Surrogate-model predictions

When tetragonal PdHg(101) on top of hexagonal NdGa2(0001) is calculated with surrogate r²SCAN+rVV10, the work of separation W_sep is 2.47 J/m2. When tetragonal WB(001) on top of monoclinic As2Te3(001) is calculated with surrogate r²SCAN+rVV10 (remark: this method failed a lab check: work of separation), the work of separation W_sep is 1.44 J/m2.